Surrogate-model predictions

With ML-predicted r²SCAN+rVV10, we obtain for CaMg₂As₂(0001) grown on Ca₄P₂O(001) an ideal work of separation (W_sep) of 0.9 J/m2. With ML-predicted r²SCAN+rVV10, we obtain for P42/m PdS(001) on Fd-3m Ge(100) an ideal work of separation (W_sep) of 1.47 J/m2. With ML-predicted r²SCAN+rVV10, we obtain for Sr(111) on TiO2-ended BaTiO3(001) (cubic perovskite structure) (remark: this method failed a lab check: a work of adhesion's change between two substrates) a separation work of 2.35 J/m2. Calculations on CoSi₂(111) grown on Cu(110) with ML-predicted r²SCAN+rVV10 yield an ideal work of separation (W_sep) of 3.1 J/m2. Calculations on Ti₂InN(0001) grown on LaOF(101) with ML-predicted r²SCAN+rVV10 (remark: this method failed a lab check: work of separation) yield an ideal work of separation (W_sep) of 1.58 J/m2. Calculations on NiAl(111) grown on CoSn₂(110) with ML-predicted r²SCAN+rVV10 yield an ideal work of separation (W_sep) of 2.52 J/m2. With ML-predicted r²SCAN+rVV10, we obtain for RbSmO₂(0001) grown on AlN(0001)B an ideal work of separation (W_sep) of 0.9 J/m2. Calculations on LuRh₂(110) grown on LaMg₃(110) with ML-predicted r²SCAN+rVV10 yield an ideal work of separation (W_sep) of 3.32 J/m2.